crystal  method  remark  work of separation W_sep [J m⁻²]
MgCO3 (10−14) (calcite structure) with a Ti (0001) overlayer  ML-r2SCAN+rVV10  this method failed a lab check  1.51
Ca-terminated CaSnO3 (010) (orthorhombic perovskite structure) with a V (110) overlayer  ML-r2SCAN+rVV10  this method failed a lab check  1.86
ZnF2 (100) (rutile structure) with a Co (0001) overlayer  ML-r2SCAN+rVV10  this method failed a lab check  0.80
NbO (110) (niobium monoxide structure) with a Cu3Au (111) overlayer  ML-r2SCAN+rVV10  this method failed a lab check  2.61
SnO (001) (litharge structure) with a Sn (100) overlayer  ML-r2SCAN+rVV10  this method failed a lab check  0.41
PtCoO2 (11−20) (delafossite structure) with an Ir (001) overlayer  ML-r2SCAN+rVV10  this method failed a lab check  3.10
V2C (111) (ζ-Fe2N structure) with a Pb (001) overlayer  ML-r2SCAN+rVV10  this method failed a lab check  1.98
Pd-terminated PdCoO2 (0001) (delafossite structure) with a W (110) overlayer  ML-r2SCAN+rVV10  this method failed a lab check  5.86
MgO (001) (rock salt structure) with a Sc (0001) overlayer  ML-r2SCAN+rVV10  this method failed a lab check  1.06
TaN-terminated TaN (10−11) (tungsten carbide structure) with a Zr (0001) overlayer  ML-r2SCAN+rVV10  this method failed a lab check  4.11
Y2O3 (110) (bixbyite structure) with a Mg (0001) overlayer  ML-r2SCAN+rVV10  this method failed a lab check  0.89
Cr(110) on WSi2(101) (molybdenum disilicide structure)  ML-r2SCAN+rVV10  this method failed a lab check  4.17